Ca₄Au [I4/mmm] by ML-DFT-r2SCAN -> daylight transmission at 10 nm thickness 60.6 %
Sr2AgSbO6 [I4/m] by ML-DFT-r2SCAN -> Debye temperature Θ_D based on the mean phonon frequency ⟨ω⟩ 582 K
PbAl₁₂O₁₉ [P6₃mc] by ML-DFT-r2SCAN -> effective hole mass parallel to the ab plane 3.2 m₀
V₂CrRu [P4/mmm] by ML-DFT-r2SCAN -> lowest volume plasmon energy E_p 10.8 eV
Sc₆In₂O [Fm-3m] by ML-DFT-r2SCAN -> speed of sound (longitudinal) 5.39 km s⁻¹
Sc₃Zr₄Ir₄Cu₃Mg₃Ge₄ [C2] by ML-DFT-r2SCAN -> Young's modulus E 156 GPa
Pt₂AgSi [Cmcm] by ML-DFT-r2SCAN -> plasmonic quality factor −ε_1/ε_2 at 633 nm 0.21
Nb₄Ru₅Ir₄ [I4/m] by ML-DFT-r2SCAN -> elastic stiffness C11 458 GPa
C₁₈H₂₆Gd₂N₂O₂₀ [P-1] by ML-r²SCAN+rVV10 -> elastic anisotropy (universal index) 3.7
Sr₂AcCrO₆ [P2₁/c] by ML-r²SCAN+U -> estimated E_g (with SOC) 0.38 eV
Pd4Au5Mg [C2/m] by ML-DFT-r2SCAN -> real part of the dielectric function at 633 nm -7.7
RbTmSe₂ [R-3m], at 300 K by ML-r²SCAN+rVV10 -> median lifetime of heat-carrying phonons 11.3 ps
Ca14HfFeSi10 [Pmm2] by ML-DFT-r2SCAN -> net spin moment 0.002 μB per atom
LaAu₃Ga₄O₁₂ [Im-3], at 300 K by ML-DFT-r2SCAN -> lattice contribution to the thermal conductivity with 100 nm grains 6.9 W/m-K
UO₂Cl [Cmcm] by ML-r²SCAN shifted to the HSE06 gap -> Abbe number V_d 22.5
Ga₁₆Ag₂PdPtAu₂ [C2/m] by ML-DFT-r2SCAN -> real part of the dielectric function at 633 nm -19.3